- SiC:H glass (46 at.% Si, 24 at.% C and 30 at.% H, density 2.078 g/cm³): ML-r²SCAN+rVV10 (remark: a learned potential made the glass) energy of formation ΔEf 0.14 eV per atom
- BaCuNbS4 (space group I-4), Cu diffusion via vacancies, ion charge: 2, path: the easiest: ML-r²SCAN+rVV10 on a learned potential's paths migration energy ΔEm 0.89 eV
- SrGeO3/PbSnO3 on NdGaO3(001): an ML model of a dielectric-dependent hybrid + spin-orbit coupling (remark: this method failed a lab check) Ev(first layer) - Ev(second layer) -0.60 eV
- Rb2Mg7CdSe11 (space group P-1): ML-GW (G0W0@r²SCAN) predicted energy gap 3.18 eV
- CuGa2S4 (space group R3m): ML-HSE06 predicted energy gap 0.00 eV
- Hf2Ni5P3 (space group Cmc21), (130) surface: ML-r²SCAN surface energy γ 1.79 J m⁻²
- TbSiNi10GeB2 (space group P2/m): ML-r²SCAN formation energy from the elements -0.43 eV per atom
- Hf–Lu–Si–Ti–O glass (27.2 at.% Hf, 4.1 at.% Lu, 1.7 at.% Si, 1 at.% Ti and 66 at.% O): ML-r²SCAN+rVV10 (remark: a learned potential made the glass) Young's modulus E 140 GPa
- Mg2RuZn (space group Imm2): ML-r²SCAN G-modulus 50 GPa
- amorphous Sb29Sn18Ge14Se39: ML-r²SCAN (remark: a learned potential made the glass) static relative permittivity εr 35.9
- Cu2In2Te3S (space group C2): ML-r²SCAN G-modulus 23.1 GPa
- Zr5Ge3Te (space group C2/c): ML-r²SCAN free-carrier plasma frequency 2.49 eV